At the ML-r2SCAN+rVV10 with HSE06 band edges level, P63/mmc InGaO3(11-20) on Cmcm SnSe(010) shows a valence band offset Ev(InGaO3) − Ev(SnSe) of -2.98 eV. According to ML-HSE06+SOC, the MgxZn1−xO (x = 0.25)/In0.0625Al0.375Ga0.5625N heterojunction, coherently strained to (10−10)-oriented GaN (remark: this method failed a lab check) has a valence band offset Ev(Mg0.25Zn0.75O) − Ev(In0.0625Al0.375Ga0.5625N) of 0.02 eV. According to ML-r2SCAN+rVV10 with HSE06 band edges, gold(111) on top of zircon-type yttrium orthovanadate (110) has an Ec − EF at the interface of 0.71 eV. According to ML-r2SCAN with HSE06 band edges, vanadium disilicide on top of InAlAs2(001) (remark: this method failed a lab check) has an Ec − EF at the interface of 0.54 eV. At the ML-DFT (r2SCAN) level, Ag6Ge4Si4CP13 in P2/m, No. 10 shows a shear modulus of 39.6 GPa. According to ML-DFT (r2SCAN), Ta14V2Co21Ru8Pt in Pmma, No. 51 has an intraband plasma frequency of 2.33 eV. At the ML-r2SCAN+rVV10 with HSE06 band edges level, cubic Mg3NF3(100) contacted by tetragonal tin(100) (remark: this method failed a lab check) shows an Ec − EF at the interface of 2.37 eV. At the ML-DFT (r2SCAN) level, La4Rh3 on top of SiGe(110) shows a specific interfacial energy of -0.50 J/m².